Estimates for ideal, clean interfaces

a ZrMo2(100)/AuSn(0001) stack was studied in ML-estimated r2SCAN+rVV10, where its work of separation per unit area equals 3.6 J/m2.
Within ML-estimated r2SCAN+rVV10, Ni(111) on top of MoSi2(110) (molybdenum disilicide type) (remark: this method has passed no lab check, and failed one on pairs that react) is found to have an interface separation energy of 4.4 J/m2.
Within ML-estimated r2SCAN+rVV10, a V3S(101)/Cu3Sn(100) stack is found to have a work of separation per unit area of 2.7 J/m2.
Within ML-estimated r2SCAN+rVV10, a tetragonal MoO2(100)/Hf3Ge2(110) stack is found to have a work of separation per unit area of 3.8 J/m2.
a Nb2GaC(0001)/ZrIr3(111) stack was studied in ML-estimated r2SCAN+rVV10, where its work of separation per unit area equals 5.4 J/m2.
a ZnPtF6(01-12)/rhombohedral Ga2O3(01-12) stack was studied in ML-estimated r2SCAN+rVV10, where its work of separation per unit area equals 1 J/m2.
P-3m1 Sc2C(0001) on R-3m PtCoO2(11-20) was studied in ML-estimated r2SCAN+rVV10, where its work of separation per unit area equals 4.3 J/m2.
Within ML-estimated r2SCAN+rVV10, a ZrGeO4(112)/CaO2(001) stack is found to have a work of separation per unit area of 1 J/m2.
Within ML-estimated r2SCAN+rVV10, P63/mmc BN(0001) on Fm-3m KBr(100) is found to have a work of separation per unit area of 0.2 J/m2.
an InTaO4(110)/HfS3(001) stack was studied in ML-estimated r2SCAN+rVV10, where its work of separation per unit area equals 0.4 J/m2.
a NbGe2(0001)/XeF3(10-1) stack was studied in ML-estimated r2SCAN+rVV10 (remark: this method failed a lab check: work of separation), where its work of separation per unit area equals 3.6 J/m2.
a cubic TaN(100)/LuMg(111) stack was studied in ML-estimated r2SCAN+rVV10, where its work of separation per unit area equals 2.5 J/m2.
a SrGd2O4(001)/Rb2O(100) stack was studied in ML-estimated r2SCAN+rVV10, where its work of separation per unit area equals 0.6 J/m2.
a Mo3B2(100)/GaAs(110) stack was studied in ML-estimated r2SCAN+rVV10 (remark: this method failed a lab check: work of separation), where its work of separation per unit area equals 2.4 J/m2.
Within ML-estimated r2SCAN+rVV10, Fm-3m Au(110) on P4/mbm Ta3B2(110) is found to have a work of separation per unit area of 3.9 J/m2.
Within ML-estimated r2SCAN+rVV10, a Ti2GaC(0001)/Cu3Al(001) stack is found to have a work of separation per unit area of 4.1 J/m2.